Compound	Method	Remark	Conduction band offset of β-AlGaO₃ with respect to β-Al₀.₇₅In₀.₅Ga₀.₇₅O₃ [eV]
β-Al₀.₇₅In₀.₅Ga₀.₇₅O₃/β-AlGaO₃ grown on β-Ga₂O₃(010)	an ML model of a dielectric-dependent hybrid + SOC	this method failed a lab check	1.14